ML-DFT-r2SCAN gives orthorhombic Li2Ce3O7 (Pbcm) (at a temperature of 300 K) an isotopically pure lattice thermal conductivity of 3.3 W/(m K).
ML-r2SCAN+rVV10 gives CoAl(110) on ScN(001) (rock salt structure) (remark: this method failed a lab check) a work of separation of 1.58 J/m².
ML-DFT-r2SCAN predicts that monoclinic Co4Au2Rh3 (C2/m) has a predicted band gap of 0.00 eV.
ML-DFT-HSE06 gives monoclinic La2CdNiO6 (C2/m) an electronic permittivity of 6.05.
ML-DFT-r2SCAN predicts that monoclinic Ce9Cd2Si4S16Cl3O8 (Cc) has an electronic permittivity by r2SCAN of 5.14.
ML-HSE06+SOC gives the In0.1875Ga0.8125As0.25Sb0.75–GaSb0.4375As0.5625 heterointerface, coherently strained to (001)-oriented GaSb (remark: this method failed a lab check) a hole barrier from the first layer into the second of 0.02 eV.
ML-r2SCAN+rVV10 gives rhombohedral Ag3SnTe4S3 (R-3m) a predicted band gap of 0.00 eV.
ML-r2SCAN+rVV10 with HSE06 band edges gives the point defect S(P) in cubic In8AsP7 (F-43m) (growth conditions giving the lowest defect formation energy) (remark: further charges may be stable) a formation energy with Fermi level in mid gap of -0.11 eV.